Estimated by a model fitted to DFT

{"compound": "4H-SiC", "system": "vacancy on the C site beside Co on the C site", "method": "surrogate HSE06", "remark": "shallow levels aren't counted", "0/-1 thermodynamic level (from VBM) [eV]": 1.98}